At the ML-DFT-r2SCAN level, LiGeO(PO4) (F-43m) shows a distance to the next conduction band of 2.94 eV.

According to ML-r2SCAN+rVV10, FrAgCdS2 (P21) has a distance to the next conduction band of 0.69 eV.

At the ML-r2SCAN+rVV10 level, TlGaO2 (R32) shows a distance to the next conduction band of 1.35 eV.

At the ML-DFT-r2SCAN level, Ca3GeB2O4 (C2/m) shows a distance to the next conduction band of 0.58 eV.

According to ML-DFT-r2SCAN, La11O16(PO4) (P2_1/m) has a distance to the next conduction band of 0.07 eV.

According to ML-r2SCAN+rVV10, C24H16Br4Cu2FeN8 (P-1) has a distance to the next conduction band of 0.06 eV.

At the ML-r2SCAN+rVV10 level, Na2HgTe2 (I4/mmm) shows a distance to the next conduction band of 2.39 eV.

At the ML-DFT-r2SCAN level, Li7MnN4 (P42/nmc) shows a distance to the next conduction band of 0.05 eV.

At the ML-r2SCAN+rVV10 level, B3H6O8 (P-1) shows a distance to the next conduction band of 1.27 eV.

According to ML-r2SCAN+rVV10, NaCaNbAgCl7 (Imma) has a distance to the next conduction band of 0.08 eV.

At the ML-r2SCAN+rVV10 level, Sr2BiScS5 (Cmc2_1) shows a distance to the next conduction band of 0.09 eV.

According to ML-r2SCAN+rVV10, La3CuSnSe7 (P6_3) has a distance to the next conduction band of 0.27 eV.